These calculated values have been blurred a little, so none is exact

monoclinic HfO2 in P21/c, 1NN complex of one Ca atom in place of a host Hf atom with the C-on-O substitution | approximate HSE06 | complex binding energy for total charge -3 -0.52 eV